1. rhombohedral Si in R3̄m, rhombohedral, migration of the Si vacancy, path: the easiest: ML-r2SCAN+rVV10 on a learned potential's paths diffusion energy barrier 0.32 eV
2. hexagonal CaAl₂As₂ in P6₃/mmc, hexagonal, migration of the Al vacancy, ion charge: 3, path: the easiest: ML-r2SCAN+rVV10 on a learned potential's paths diffusion energy barrier 1.18 eV
3. monoclinic Sr₄Zn(CN₂)₄F₂ in P2₁/c, monoclinic, migration of the F vacancy, ion charge: -1, path: the easiest: ML-HSE06 on a learned potential's paths diffusion energy barrier 1.62 eV
4. triclinic C₂₀H₂₅NO₄ in P1, triclinic, migration of the H vacancy, ion charge: 3, path: the easiest: ML-r2SCAN on a learned potential's paths diffusion energy barrier 0.67 eV